Estimates, from a fitted model

For each compound: ML-estimated elastic modulus [GPa]; ML-estimated heat of formation [eV/atom]
ordered HfAl0.5Ga0.5 is 190 -0.50
Pm0.2Nb0.8 is 75 0.02
La2C2O7 [P41, #76] is 100 -2.8
Mn1.44V1.56 is 200 -0.28
Nb0.06V0.94C is 460 -0.56
Nb2TbB16 is 360 -0.40
CsGa0.01Co0.99Ge is 25 -0.17
In4Ni3 is 140 -0.22
Hf0.28Zr0.72B2 is 523 -1.1
Si0.8Ge0.2C is 430 -0.29
MoScNbC3 [Fm-3m, #225] is 430 -0.62
Co3SnTe is 130 -0.12
Nb7Pd6 is 210 -0.30
Zr2Al0.3Sn0.7C is 220 -0.9
H9BaO4N3 is 27 -0.9
Cr0.018Ti0.342Ta0.43V0.21C is 500 -0.78
Y0.97Cu0.03O is 210 -3.1
Ta0.21V0.79C is 470 -0.59
Ni0.86Cu0.14 is 200 -0.04
TaOs1.6Mn0.4 [P63/mmc, #194] is 340 -0.25
Ti3Si0.77Ge0.23C2 [P63/mmc, #194] is 330 -0.9
Ni0.25Ta0.75 is 280 -0.13
Cs4Zr2Ge3O12 is 90 -2.6
Ti24Si2C3 is 190 -0.40
ErFe1.8Mn0.2Si2 is 190 -0.62
Ni2.34Co0.7Al0.88Ta0.08 is 220 -0.36
Mo0.57Pt1.43 is 330 -0.24
Hf0.3Ti0.7C0.94 is 440 -1.0
B2ReN2 is 509 -0.71
Y7Fe6 is 78 -0.06
YFe8.13Al3.87 is 190 -0.27
Y4ZnBi3SeO13 is 120 -2.5